Predictions of a model fitted to DFT for materials that may not exist (not first-principles results):

| Crystal | Space group | Case | Theory | Remark | Formation energy (charge +2, Fermi level at VBM) [eV] |
|---|---|---|---|---|---|
| Sb₂Se₃ (antimony(III) selenide) | Pccn, no. 56 | Sbᵢ defect, in the growth that favours it most | ML-r2SCAN with HSE06 band edges | further charges may be stable | 0.12 |
| Sc₂O₃ (scandium(III) oxide) | Ia3̄, no. 206 | vanadium on the scandium site, in the growth that favours it most | ML-r2SCAN with HSE06 band edges | further charges may be stable | -4.48 |
| MgTiO₃ (magnesium titanium trioxide) | R3̄, no. 148 | Si_O defect, in the growth that favours it most | ML-r2SCAN with HSE06 band edges | further charges may be stable | -2.49 |
| CsHgSb | C2/m, no. 12 | Hgᵢ defect, in the growth that favours it most | ML-r2SCAN with HSE06 band edges | further charges may be stable | 0.63 |
| InAl₄P₅ | Imm2, no. 44 | P_In defect, in the growth that favours it most | ML-r2SCAN with HSE06 band edges | further charges may be stable | -0.63 |
| Ca₂Ta₂AlGaO₁₀ | P1, no. 1 | Ti_Ta defect, in the growth that favours it most | ML-r2SCAN with HSE06 band edges | further charges may be stable | -0.03 |
| GaScO₃ | R32, no. 155 | V_Ga defect, in the growth that favours it most | ML-r2SCAN with HSE06 band edges | further charges may be stable | 3.29 |
| MgHg₂Se₃ | Imm2, no. 44 | Cr_Mg defect, in the growth that favours it most | ML-r2SCAN+rVV10 with HSE06 band edges | further charges may be stable | 0.16 |